Provenance: each value below was estimated by a machine-learned model emulating the named method, and none was calculated or measured. Some random noise has been added.

With exchange and correlation described by ML-predicted r2SCAN, the energy of segregation (dopant at the optimal interface site minus dopant in the semiconductor) for Se at a site normally held by Ge at the interface between RhSi and Ge(001) (remark: an idealized interface) is -1.6 eV.
Modelling the nearest-neighbour pair of Ba substituting for Ge and the Zr interstitial in germanium with ML-predicted HSE06, one finds that the complex binding energy (sum of the two neutral formation energies minus that of the neutral pair) is 2.4 eV.
In ML-predicted r2SCAN, the segregation energy (minimum dopant energy over interface sites minus its energy within the semiconductor) associated with the Cl interstitial at the buried interface of Lu-covered Si(111) (remark: an idealized interface) is -5.3 eV.
Density functional theory with ML-predicted r2SCAN puts the interfacial work of separation (both surfaces relaxed, impurity retained by the one that binds it more strongly) for Au(001) deposited over C at an areal density of 2.6 nm^-2 on GeO2(100) (rutile structure) (remark: not checked against measurements) at 0.0 J/m2.
According to ML-predicted HSE06, the binding energy (cost of moving the two defects far apart, all species neutral) for the 1NN complex of one Al atom in an interstitial position with a single W atom replacing Cu in Cu2O equals 2.4 eV.
Within ML-predicted HSE06, the pair binding energy for a substitutional H atom as a nearest neighbour of a single Pt atom replacing Ge in germanium (remark: all defects neutral) comes to about 1.50 eV.
We report the ML-predicted r2SCAN bulk-to-interface transfer energy (dopant energy at the best interface site minus that in the semiconductor) for an extra Co atom between lattice sites placed at the amorphous Zn0.7Zr0.3O1.3-on-Si(001) interface (remark: an idealized interface; a learned potential made the glass) as about 0.0 eV.
For the minimum segregation energy (interface minus semiconductor interior, at the most favourable site) of an extra W atom between lattice sites placed at the Pt7Cu (relaxed from COD 9017665)-on-SiGe(110) interface (remark: an idealized interface), ML-predicted r2SCAN yields -2.8 eV.
Next is an interface holding Mg at a dose of 2.6e14 cm^-2 between La(111) and Ti2N(101) (anti-rutile structure) (remark: this method has passed no lab check, and failed one on pairs that react), where ML-predicted r2SCAN+rVV10 puts the impurity-modified work of separation at about 2.3 J/m².
